Estimates for ideal, clean interfaces

Task: estimate the ML-estimated r2SCAN+rVV10 result for Pa-3 CuS2(110) on Fd-3m Ge(100) (remark: this method failed a lab check: work of separation).
Answer: work of separation 1.2 J/m²

Task: estimate the ML-estimated r2SCAN+rVV10 result for the A15 Cr3Si(110)/tetragonal TaTe4(100) interface.
Answer: work of separation 2.7 J/m²